# Learned estimates of DFT results for materials that may not exist (not first-principles results)

formula  space group  theory  intensity of the strongest infrared line [km/mol]
Ra2CdAs2  R-3  ML-r²SCAN+rVV10 and r²SCAN  316
Pr2ThSe5  Pnma  ML-r²SCAN  449